Surrogate-model predictions

CaI2(0001) covered by BeO(10-10) by estimated r2SCAN+rVV10 -> separation work 0.26 J m⁻²
TaGe2(10-10) covered by ZrH2(112) by estimated r2SCAN+rVV10 -> separation work 3.21 J m⁻²
GaAs(110) covered by NbAu2(10-11) by estimated r2SCAN+rVV10 (remark: this method failed a lab check: work of separation) -> separation work 1.71 J m⁻²
Mg3Sb2(10-11) covered by YSF(0001) by estimated r2SCAN+rVV10 -> separation work 0.78 J m⁻²
I4/mmm TiGa3(001) on Fd-3m LaNi2(100) by estimated r2SCAN+rVV10 -> separation work 3.07 J m⁻²
P4/nmm SrTiN2(001) on Pm-3m TlCl(100) by estimated r2SCAN+rVV10 -> separation work 0.47 J m⁻²
CuAu(110) covered by NdS(100) by estimated r2SCAN+rVV10 -> separation work 1.66 J m⁻²
CoSi(110) covered by NbSb2(001) by estimated r2SCAN+rVV10 -> separation work 2.81 J m⁻²